Formula & Functional & Remark & Young's modulus [GPa] \\
\hline
amorphous Si–B–Al–O (19.8 at.% Si, 14.8 at.% B, 1.4 at.% Al and 64 at.% O) & ML-r²SCAN+rVV10 & a learned potential made the glass & 44.8 \\
amorphous Al–Zr–Ti–O (21.4 at.% Al, 8.9 at.% Zr, 6.6 at.% Ti and 63.1 at.% O) & ML-r²SCAN+rVV10 & a learned potential made the glass & 146 \\
amorphous La–Hf–O–N (39.8 at.% La, 4.9 at.% Hf, 26.5 at.% O and 28.7 at.% N) & ML-r²SCAN+rVV10 & a learned potential made the glass & 70 \\
amorphous Ta–W–Nb–O (12.9 at.% Ta, 7.4 at.% W, 7.2 at.% Nb and 72.5 at.% O) & ML-r²SCAN+rVV10 & a learned potential made the glass & 60 \\
amorphous GeTeSeS (atomic ratio Ge:Te:Se:S = 13:69:4:14) & ML-r²SCAN+rVV10 & a learned potential made the glass & 18.6 \\
amorphous ZrHf (atomic ratio Zr:Hf = 55:45) & ML-r2SCAN & a learned potential made the glass; the modulus is about 15% above a fully relaxed glass's & 72 \\
amorphous Si–Hf–O–N (19 at.% Si, 17.6 at.% Hf, 43.7 at.% O and 19.7 at.% N) & ML-r²SCAN+rVV10 & a learned potential made the glass & 131 \\
amorphous Si54Co46 oxide & ML-r²SCAN+rVV10 & a learned potential made the glass & 64 \\
amorphous Co82P9C9 & ML-r2SCAN & a learned potential made the glass; the modulus is about 15% above a fully relaxed glass's & 160 \\
amorphous In64Te18Sn12Si6 oxide & ML-r²SCAN+rVV10 & a learned potential made the glass & 92 \\
amorphous Zn–Ta–Nb–O (20.6 at.% Zn, 13.5 at.% Ta, 3.4 at.% Nb and 62.6 at.% O) & ML-r²SCAN+rVV10 & a learned potential made the glass & 90 \\
amorphous FeGeAsSe (atomic ratio Fe:Ge:As:Se = 24:12:20:44) & ML-r²SCAN+rVV10 & a learned potential made the glass & 30.9 \\
amorphous Si–Al–Ca–O–N (27.6 at.% Si, 7.3 at.% Al, 3.5 at.% Ca, 45.6 at.% O and 16 at.% N) & ML-r²SCAN+rVV10 & a learned potential made the glass & 114 \\
amorphous Si87B13 oxynitride with 25% N & ML-r²SCAN+rVV10 & a learned potential made the glass & 94 \\
amorphous AlSiB (atomic ratio Al:Si:B = 10:9:81) & ML-r2SCAN & a learned potential made the glass; the modulus is about 15% above a fully relaxed glass's & 187 \\
amorphous GeSbTe (atomic ratio Ge:Sb:Te = 9:16:75) & ML-r²SCAN+rVV10 & a learned potential made the glass & 20.7 \\